Estimated by a model fitted to DFT

[surrogate r²SCAN+rVV10] MgS(100)/Er2O2Se(01-11) stack: work of separation (WoS) = 1 J/m2
[surrogate r²SCAN+rVV10] ScPt(111)/CaSc2O4(001) stack (remark: this method failed a lab check: work of separation): work of separation (WoS) = 1.52 J/m2
[surrogate r²SCAN+rVV10] Hf3AlN(001)/monoclinic MoO2(100) stack: work of separation (WoS) = 2.81 J/m2
[surrogate r²SCAN+rVV10] W(110) on PtSi(210) (MnP structure) (remark: this method has passed no lab check, and failed one on pairs that react): interfacial cleavage energy = 3.78 J/m2
[surrogate r²SCAN+rVV10] Ta5B6(010)/TiO2(100) (P4_2/mnm) stack (remark: this method failed a lab check: work of separation): work of separation (WoS) = 1.41 J/m2
[surrogate r²SCAN+rVV10] Hf2Te(001)/YCrO3(001) stack (remark: this method failed a lab check: work of separation): work of separation (WoS) = 1.56 J/m2
[surrogate r²SCAN+rVV10] MgV2O6(001)/KO(110) stack: work of separation (WoS) = 1.1 J/m2
[surrogate r²SCAN+rVV10] Zr2Si(001)/PtGe2(010) stack: work of separation (WoS) = 3.36 J/m2
[surrogate r²SCAN+rVV10] Pd3S(111)/MoP(10-10) stack: work of separation (WoS) = 2.99 J/m2
[surrogate r²SCAN+rVV10] I41/amd YSi2(001) on F-43m InSb(100) (remark: this method failed a lab check: work of separation): work of separation (WoS) = 1.44 J/m2
[surrogate r²SCAN+rVV10] TiGa3(101)/Ti3Al(10-10) stack: work of separation (WoS) = 3.78 J/m2
[surrogate r²SCAN+rVV10] Co2MnGe(100)/ScPd3(100) stack: work of separation (WoS) = 4.55 J/m2
[surrogate r²SCAN+rVV10] Zr2InN(0001)/NdTe(100) stack: work of separation (WoS) = 1.94 J/m2
[surrogate r²SCAN+rVV10] P21/m TaSe3(001) on R-3c GaF3(01-12) (remark: this method failed a lab check: work of separation): work of separation (WoS) = 0.22 J/m2
[surrogate r²SCAN+rVV10] Zr5Si3(0001)/Mg(10-10) stack: work of separation (WoS) = 2.05 J/m2
[surrogate r²SCAN+rVV10] ZnAs2(100)/NaInSe2(10-14) stack: work of separation (WoS) = 0.4 J/m2